Properties predicted by machine learning (not calculations):

Fe2NiIr [Fm-3m, No. 225] | ML-r2SCAN | bare Drude plasma energy 5.38 eV
Ca2MnGa2Si2 [Cm, No. 8] | ML-r2SCAN | bare Drude plasma energy 2.69 eV
ScSnO [P4/nmm] | ML-r2SCAN | bare Drude plasma energy 5.89 eV
Hf2CrSi2 [P4/mbm, No. 127] | ML-r2SCAN | bare Drude plasma energy 2.61 eV
Ba2Hf3Au3 [P63/mcm, No. 193] | ML-r2SCAN | bare Drude plasma energy 2.20 eV
Y5GeS4 [I4/m] | ML-r2SCAN | bare Drude plasma energy 5.06 eV
dinickel silicide (Ni2Si) [I4/mmm, No. 139] | ML-r2SCAN | bare Drude plasma energy 6.19 eV
Mg4Ti2Sn5 [P2/m, No. 10] | ML-r2SCAN | bare Drude plasma energy 3.72 eV
PrSiPd2Pt [Cmm2, No. 35] | ML-r2SCAN | bare Drude plasma energy 3.91 eV
BiIn2S4 [Imma, No. 74] | ML-r²SCAN+rVV10 | bare Drude plasma energy 3.18 eV
PdAg3Zn4 [Pmma, No. 51] | ML-r2SCAN | bare Drude plasma energy 7.81 eV
Ca2IrHg3 [Cm, No. 8] | ML-r2SCAN | bare Drude plasma energy 3.55 eV
CaOsCuGe2 [I-4m2, No. 119] | ML-r2SCAN | bare Drude plasma energy 4.03 eV
Ti3Sn2Ni [Fmm2, No. 42] | ML-r2SCAN | bare Drude plasma energy 2.17 eV
MnTeF2 [R-3m, No. 166] | ML-r²SCAN+U+rVV10 | bare Drude plasma energy 5.22 eV
Pd2PtBi [P4/mmm] | ML-r2SCAN | bare Drude plasma energy 4.45 eV
SrMgPtZn2 [Imm2, No. 44] | ML-r2SCAN | bare Drude plasma energy 5.35 eV
Sc2Ru5Ga4 [Fmmm, No. 69] | ML-r2SCAN | bare Drude plasma energy 3.02 eV
MnAg2P4W [P3m1, No. 156] | ML-r2SCAN | bare Drude plasma energy 2.66 eV
NaCo2As2 [I4/mmm, No. 139] | ML-r²SCAN+rVV10 | bare Drude plasma energy 3.55 eV
Ti3GaSn2Sb5 [I4mm, No. 107] | ML-r²SCAN+rVV10 | bare Drude plasma energy 2.75 eV
KTaTi3Se10 [I41/amd] | ML-r²SCAN+rVV10 | bare Drude plasma energy 1.91 eV
Na3BPd3Rh9 [I-4m2, No. 119] | ML-r2SCAN | bare Drude plasma energy 3.61 eV
Ca4Pt3Ga16 [P4/mmm] | ML-r2SCAN | bare Drude plasma energy 3.79 eV
Y8RhPt3Au4 [P-4] | ML-r2SCAN | bare Drude plasma energy 4.28 eV
Ba2LaAl2As4 [C2/m, No. 12] | ML-r2SCAN | bare Drude plasma energy 2.41 eV
CaRu2PN [Cmcm, No. 63] | ML-r2SCAN | bare Drude plasma energy 3.44 eV
PbPdYS3 [Cmcm, No. 63] | ML-r2SCAN | bare Drude plasma energy 2.21 eV
Zr3IrRuAuZn3 [P-6] | ML-r2SCAN | bare Drude plasma energy 3.12 eV
Y2ScZrAs4 [P2/m, No. 10] | ML-r2SCAN | bare Drude plasma energy 3.99 eV
Zr5Sn3S [P63/mcm] | ML-r2SCAN | bare Drude plasma energy 2.46 eV
CeAg3Zn [I4mm, No. 107] | ML-r2SCAN | bare Drude plasma energy 4.25 eV